ML-r²SCAN+rVV10 gives the tetragonal tin(101)/β-Co(111) interface (remark: this method failed a lab check) a work of separation of 2.5 J/m². an ML model of a dielectric-dependent hybrid + spin-orbit coupling predicts that the lead titanate/sodium niobate heterojunction grown on LaAl0.5Ga0.5O3(001) (remark: this method failed a lab check) has a hole barrier from the first layer into the second of 1.5 eV. ML-r²SCAN predicts that rhombohedral Ca6YRh(BO3)6 [R-3, #148] (at a temperature of 300 K) has an isotopically pure lattice thermal conductivity of 2.2 W/(m K). ML-r²SCAN+rVV10 predicts that a-In0.81Zn0.14Si0.05O1.45 (remark: a learned potential made the glass) has a density of 6.6 g/cm³.